{"compound": "TiInSb", "space_group": "P4/nmm", "system": "neutral Sb vacancy, Sb-rich", "method": "ML-r²SCAN", "change in total magnetic moment [μ_B]": 0.0}
{"compound": "orthorhombic In2W3O12", "system": "neutral W vacancy (VW), W-rich", "method": "ML-r²SCAN", "change in total magnetic moment [μ_B]": 0.3}
{"compound": "orthorhombic FeSn9C2", "space_group": "Immm", "system": "neutral Fe vacancy (VFe), Fe-rich", "method": "ML-r²SCAN", "change in total magnetic moment [μ_B]": 1.6}
{"compound": "tetragonal Sr2PbO4", "space_group": "I4/mmm", "system": "neutral Sr vacancy (VSr), Sr-rich", "method": "ML-r²SCAN", "change in total magnetic moment [μ_B]": 0.4}
{"compound": "tetragonal Sr4BaPt2O6Se2", "space_group": "P-4m2", "system": "neutral O vacancy (VO), O-rich", "method": "ML-r²SCAN", "change in total magnetic moment [μ_B]": 0.0}
{"compound": "Mg2ZrO4", "space_group": "Fd-3m", "system": "neutral Zr vacancy, Zr-rich", "method": "ML-r²SCAN", "change in total magnetic moment [μ_B]": 1.4}
{"compound": "tetragonal SrSb2Sn2", "space_group": "I4/mmm", "system": "neutral Sb vacancy (VSb), Sb-rich", "method": "ML-r²SCAN", "change in total magnetic moment [μ_B]": 0.0}
{"compound": "rhombohedral Ta2AlC", "space_group": "R-3m", "system": "neutral C vacancy (VC), C-rich", "method": "ML-r²SCAN", "change in total magnetic moment [μ_B]": 0.0}
{"compound": "triclinic ZnFe2Cu3", "space_group": "P-1", "system": "neutral Zn vacancy (VZn), Zn-rich", "method": "ML-r²SCAN", "change in total magnetic moment [μ_B]": 0.8}
{"compound": "hexagonal MoGe", "space_group": "P-6m2", "system": "neutral Mo vacancy (VMo), Mo-rich", "method": "ML-r²SCAN", "change in total magnetic moment [μ_B]": 0.0}
{"compound": "monoclinic Pt2Ti5", "space_group": "C2/m", "system": "neutral Pt vacancy (VPt), Pt-rich", "method": "ML-r²SCAN", "change in total magnetic moment [μ_B]": 0.0}
{"compound": "rhombohedral Ca4IrO6", "space_group": "R-3c", "system": "neutral Ca vacancy (VCa), Ca-rich", "method": "ML-r²SCAN", "change in total magnetic moment [μ_B]": 1.8}
{"compound": "hexagonal Ni4AgAs4", "space_group": "P6_3/mmc", "system": "neutral Ni vacancy (VNi), Ni-rich", "method": "ML-r²SCAN", "change in total magnetic moment [μ_B]": 0.0}
{"compound": "cubic Sc3SnIr", "space_group": "Pm-3m", "system": "neutral Sc vacancy (VSc), Sc-rich", "method": "ML-r²SCAN", "change in total magnetic moment [μ_B]": 0.0}
{"compound": "triclinic Mg4Nb2O9", "space_group": "P-1", "system": "neutral Mg vacancy (VMg), Mg-rich", "method": "ML-r²SCAN", "change in total magnetic moment [μ_B]": 0.1}
{"compound": "rhombohedral Ba2PF", "space_group": "R-3m", "system": "neutral F vacancy (VF), F-rich", "method": "ML-r²SCAN", "change in total magnetic moment [μ_B]": 1.0}